Estimated by a model fitted to DFT

Be(0001) on GeO2(0001) (quartz structure)
functional: ML-estimated r2SCAN+rVV10
remark: this method failed a lab check: a work of adhesion's change between two substrates
work of separation: 0.3 J/m²

tetragonal MnPt (110) deposited on hexagonal InN (11-20)
functional: ML-estimated r2SCAN+rVV10
remark: this method failed a lab check: work of separation
work of separation: 2.4 J/m²

hexagonal Nb3S4 (10-10) deposited on orthorhombic Pb3O4 (100)
functional: ML-estimated r2SCAN+rVV10
remark: this method failed a lab check: work of separation
work of separation: 2.7 J/m²

cubic DyH2 (110) deposited on rhombohedral ZnTiO3 (0001)
functional: ML-estimated r2SCAN+rVV10
remark: this method failed a lab check: work of separation
work of separation: 1.8 J/m²

CoAl (110)/corundum-structured In2O3 (11−20) interface
functional: ML-estimated r2SCAN+rVV10
remark: this method failed a lab check: a work of adhesion's change between two substrates
work of separation: 2.2 J/m²

CuPd (110)/CdF2 (110) interface
functional: ML-estimated r2SCAN+rVV10
remark: this method failed a lab check: a work of adhesion's change between two substrates
work of separation: 1.2 J/m²

tetragonal In (110) deposited on cubic AlAs (110)
functional: ML-estimated r2SCAN+rVV10
remark: this method failed a lab check: work of separation
work of separation: 0.9 J/m²

cubic LuMg (110) deposited on rhombohedral RbDyO2 (10-14)
functional: ML-estimated r2SCAN+rVV10
remark: this method failed a lab check: work of separation
work of separation: 1.4 J/m²

orthorhombic Si2N2O (010) deposited on orthorhombic Ca2Si (100)
functional: ML-estimated r2SCAN+rVV10
work of separation: 2.5 J/m²

CoAl (110)/MoN (0001) interface
functional: ML-estimated r2SCAN+rVV10
remark: this method has passed no lab check, and failed one on pairs that react
work of separation: 3.5 J/m²

tetragonal Cr5B3 (112) deposited on rhombohedral Bi2Te2S (0001)
functional: ML-estimated r2SCAN+rVV10
remark: this method failed a lab check: work of separation
work of separation: 2.4 J/m²

hexagonal Ti2GaC (0001) deposited on rhombohedral BaTiO3 (11-20)
functional: ML-estimated r2SCAN+rVV10
remark: this method failed a lab check: work of separation
work of separation: 2.6 J/m²

tetragonal Zr3Ge (100) deposited on tetragonal SrMoO4 (001)
functional: ML-estimated r2SCAN+rVV10
remark: this method failed a lab check: work of separation
work of separation: 1.6 J/m²

tetragonal AgAlS2 (101) deposited on cubic NaCl (110)
functional: ML-estimated r2SCAN+rVV10
work of separation: 0.5 J/m²

cubic Cs (100) deposited on tetragonal ZrAl3 (001)
functional: ML-estimated r2SCAN+rVV10
work of separation: 0.6 J/m²

cubic CoAl (110) deposited on monoclinic Ti8Se3 (001)
functional: ML-estimated r2SCAN+rVV10
work of separation: 3.1 J/m²

orthorhombic WTe2 (001) deposited on InSe (0001) [P6_3/mmc]
functional: ML-estimated r2SCAN+rVV10
remark: this method failed a lab check: work of separation
work of separation: 0.3 J/m²

Pnma NaMgF3(001) on F-43m ZnS(110)
functional: ML-estimated r2SCAN+rVV10
work of separation: 0.8 J/m²

rhombohedral NaLuS2 (0001) deposited on trigonal La2O3 (01-11)
functional: ML-estimated r2SCAN+rVV10
work of separation: 0.6 J/m²

cubic Cr (100) deposited on cubic ZrRh3 (111)
functional: ML-estimated r2SCAN+rVV10
work of separation: 3.9 J/m²

hexagonal Pd2Ge (10-10) deposited on cubic ThSe (100)
functional: ML-estimated r2SCAN+rVV10
work of separation: 2.3 J/m²

hexagonal Cd (0001) deposited on cubic MgS (100)
functional: ML-estimated r2SCAN+rVV10
remark: this method failed a lab check: work of separation
work of separation: 0.4 J/m²

tetragonal ZnGa2Se4 (001) deposited on tetragonal Cu2ZnGeSe4 (001)
functional: ML-estimated r2SCAN+rVV10
work of separation: 0.9 J/m²

cubic Tm2O3 (110) deposited on cubic SrMnO3 (110)
functional: ML-estimated r2SCAN+rVV10
work of separation: 1.5 J/m²

cubic TbMg (100) deposited on cubic GaP (110)
functional: ML-estimated r2SCAN+rVV10
remark: this method failed a lab check: work of separation
work of separation: 2.5 J/m²

Fd-3m Ge(111) on P2/c GdTaO4(010)
functional: ML-estimated r2SCAN+rVV10
work of separation: 0.7 J/m²

cubic SnF3 (111) deposited on tetragonal NbBO4 (100)
functional: ML-estimated r2SCAN+rVV10
work of separation: 0.7 J/m²

tetragonal NbGa3 (101) deposited on tetragonal CaO2 (001)
functional: ML-estimated r2SCAN+rVV10
remark: this method failed a lab check: work of separation
work of separation: 5.2 J/m²

orthorhombic Bi2SiO5 (100) deposited on monoclinic BiO2 (100)
functional: ML-estimated r2SCAN+rVV10
work of separation: 1.1 J/m²

tetragonal CoPt (001) deposited on tetragonal Nb4N5 (001)
functional: ML-estimated r2SCAN+rVV10
work of separation: 2.9 J/m²

C2/m Ca3V2O8(100) on I-42d CaGeN2(100)
functional: ML-estimated r2SCAN+rVV10
work of separation: 1.9 J/m²

cubic NdMg2 (111) deposited on hexagonal Co (0001)
functional: ML-estimated r2SCAN+rVV10
work of separation: 3 J/m²